About these data: all values are estimated by a machine-learned model of the named method and are neither calculated nor measured. Some random noise has been added.

For the nearest-neighbour pair of a single Cr atom replacing Si and Zn occupying one Si site in silicon (remark: all defects neutral), the defect-defect binding energy at the ML-estimated HSE06 level of theory is 0.7 eV.
The ML-estimated HSE06 data give the trap binding energy (last interstitial only, all species neutral, positive if trapped) for interstitial B trapped by a complex of one vacancy and three C on adjoining lattice sites in Si as 4.1 eV.
For the neutral binding energy (referenced to the two isolated neutral defects, positive if pairing is favoured) for one Sn atom in place of a host Ge atom immediately neighbouring the Y-on-Ge substitution in SiGe, ordered as zinc blende (the real alloy is random), the ML-estimated HSE06 value is 0.33 eV.
ML-estimated HSE06 | a single W interstitial added to the Be2V cluster in germanium | attachment energy (one extra neutral interstitial joining a neutral cluster, positive if bound) | 2.38 eV
The ML-estimated HSE06 neutral-pair binding energy (positive when the pair is more stable than its separate neutral parts) for a single Ru interstitial directly beside substitutional Ca on the Ge site in SiGe is about 2.81 eV.
The ML-estimated HSE06 result for the interstitial detachment energy (cost of moving the added interstitial far from the cluster, all species neutral) of interstitial Na bound to a vacancy decorated with three Al on adjacent substitutional sites in Si is 1.5 eV.
The short answer is that the ML-estimated HSE06 attachment energy (one extra neutral interstitial joining a neutral cluster, positive if bound) for a single vanadium interstitial trapped by a vacancy with four C on neighbouring lattice sites in germanium is 4.3 eV.
Modelling the Zr_i defect added to a vacancy whose nearest neighbours include four Al in Si (Fd-3m) with ML-estimated HSE06, one finds that the sequential binding energy (energy with which the preformed neutral cluster holds one further neutral interstitial) is about 1.68 eV.
The ML-estimated HSE06 value of the trapping energy (energy released when the neutral cluster binds one more neutral interstitial) for an extra S atom between lattice sites trapped by a vacant site bordered by two In in substitutional positions in Ge (Fd-3m) is about 3.58 eV.
We consider interstitial Sc with the Co-on-Si substitution as its nearest neighbour in SiGe, ordered as zinc blende (the real alloy is random) (remark: all defects neutral), for which the ML-estimated HSE06 pair binding energy is 2.23 eV.
